| Formula | Symmetry | Case | Method | Remark | Result |
|---|---|---|---|---|---|
| GaPdSn | Pnma | - | ML-r2SCAN | - | ħω_p (r²SCAN) 5.88 eV |
| Ca₂CrO₅ | C2/m | - | ML-r2SCAN | - | CBM effective mass 10.7 m0 |
| film of NiB on GaSb (110) | - | - | ML-r²SCAN with HSE06 band edges | this method failed a lab check | Schottky barrier height for electrons 0.28 eV |
| NaSr2AlP3 | C2/m | (11-1) surface | ML-r²SCAN+rVV10 | - | surface energy 0.80 J/m2 |
| bilayer SnI₂ | - | - | ML-r²SCAN+rVV10 | this method failed a lab check | reversible work of separation per unit interface area 0.186 J/m2 |
| Sc₄Ir₂Cu | R3̄m | - | ML-r2SCAN | - | plasma energy ħω_p 3.86 eV |
| Hf₄TiRh₅ | P4/mmm | - | ML-r2SCAN | - | bulk modulus B 189 GPa |
| CsMgCrF6 | P312 | (2-1-12) surface | ML-r²SCAN+U | - | ionization energy 5.90 eV |
| SeRh₄Au₂Al | P4/mmm | - | ML-r2SCAN | - | elastic shear modulus 53 GPa |
| Cmcm HfSi₂ (010) contact on I4₁/a BaWO₄ (001) | - | - | ML-r²SCAN+rVV10 with HSE06 band edges | this method failed a lab check | Schottky barrier height for electrons 1.16 eV |
| AuSnV₂ | P2₁/m | - | ML-r2SCAN | - | formation energy per atom -0.13 eV atom⁻¹ |
| Nd4SbTe3 | Cmmm | - | ML-r²SCAN+rVV10 | - | plasma energy ħω_p 4.26 eV |
| amorphous Al0.6La0.4O1.5 on 4H-SiC | - | - | ML-r²SCAN with hybrid band edges | a learned potential made the glass; this method failed a lab check | conduction band offset (CBO, barrier for electrons) 0.92 eV |
| LiNbSiO₅ | C2/c | - | ML-r²SCAN+U, with HSE06's ε∞ | - | total (electronic + ionic) dielectric constant 32.2 |
| K₁₅Ac₁₀Ce₅Te₁₂Se₁₈ | Cm | (101̄) face | ML-r2SCAN | - | ionization energy 3.22 eV |
| In₀.₁₈₇₅Al₀.₂₅Ga₀.₅₆₂₅As/Al₀.₁₈₇₅Ga₀.₈₁₂₅P heterojunction on GaAs₀.₃₁₂₅P₀.₆₈₇₅(001) | - | - | ML-HSE06+SOC | this method failed a lab check | valence band offset Ev(first layer) − Ev(second layer) 0.66 eV |
| La | P63/mmc | dilute Ge solute | ML-r2SCAN | - | solution energy relative to the elemental solute -1.39 eV |
| Si2Ge3Se2S8 | P-4m2 | (001) surface | an ML model of the study of adsorption in HSE06 (starting from r²SCAN+rVV10's structures) | - | O adsorption energy (HSE06) 2.36 eV |
| film of TiB on AlAs (001) | - | - | ML-r²SCAN with HSE06 band edges | this method failed a lab check | Schottky barrier height for electrons 0.79 eV |
| InAs₀.₅Sb₀.₅/InAs heterojunction on InAs(001) | - | - | ML-HSE06+SOC | this method failed a lab check | valence band offset Ev(first layer) − Ev(second layer) 0.51 eV |
| I solute in Cu at 400 K | - | - | ML-r2SCAN | - | free energy of grain boundary segregation -1.32 eV |
| amorphous cobalt-iron-zirconium (61 at.% Co, 24 at.% Fe and 15 at.% Zr) | - | - | ML-r2SCAN | a learned potential made the glass; the modulus is about 15% above a fully relaxed glass's | elastic modulus 140 GPa |
| Pd (111)/TaSi₂ (112̄1) interface | - | - | ML-r²SCAN+rVV10 | this method failed a lab check | interfacial cleavage energy 4.56 J/m2 |
| PbPr₂PdO₇ | Imma | migration of the lead vacancy, ion charge: 2, path: the easiest | ML-r²SCAN on a learned potential's paths | - | E_mig 2.10 eV |